Properties predicted by machine learning

When CuBe2GaS4 (I-4) is calculated with ML-r2SCAN meta-GGA, the orientation-averaged linear expansion coefficient α(300 K) is 7.9 ppm/°C.
When HfAlInGa2Pt7 (Cmcm) is calculated with ML-r2SCAN, quasi-harmonic to first order, the αV/3 at 300 K (r2SCAN) is 9.9 ppm/°C.
When ScYO2 (R-3m) is calculated with ML-r2SCAN, quasi-harmonic to first order, the αV/3 at 300 K (r2SCAN) is 6.5 ppm/°C.
When zinc-blende beryllia is calculated with ML-r2SCAN, quasi-harmonic to first order, the αV/3 at 300 K (r2SCAN) is 4.8 ppm/°C.
When Co3AlB4 (Pmmm) is calculated with ML-r2SCAN meta-GGA, the orientation-averaged linear expansion coefficient α(300 K) is 8.3 ppm/°C.
When nitrogen (Fd-3m) is calculated with ML-r2SCAN meta-GGA, the orientation-averaged linear expansion coefficient α(300 K) is 19.8 ppm/°C.
When Ti2RuO6 (I41/amd) is calculated with ML-r2SCAN, quasi-harmonic to first order, the αV/3 at 300 K (r2SCAN) is 5.7 ppm/°C.
We ran ML-r2SCAN meta-GGA on CsTlSe2 (I4/mcm) and found that its orientation-averaged linear expansion coefficient α(300 K) is 29.3 ppm/°C.
When La4Au3Si20 (Pm-3n) is calculated with ML-r2SCAN, quasi-harmonic to first order, the αV/3 at 300 K (r2SCAN) is 8.6 ppm/°C.
When Cu2ClF5 (P1) is calculated with ML-r2SCAN, quasi-harmonic to first order, the αV/3 at 300 K (r2SCAN) is 23.2 ppm/°C.
When Ru3Sn (P2_1/c) is calculated with ML-r2SCAN meta-GGA, the orientation-averaged linear expansion coefficient α(300 K) is 8.8 ppm/°C.
When AgRhSi (Pnma) is calculated with ML-r2SCAN, quasi-harmonic to first order, the αV/3 at 300 K (r2SCAN) is 12.6 ppm/°C.